Surrogate-model predictions

Compound	Functional	Work of separation (WoS) [J/m2]
Immm Sr2PdO3(001) on P42/mnm TiO2(110)	ML-predicted r2SCAN+rVV10	0.7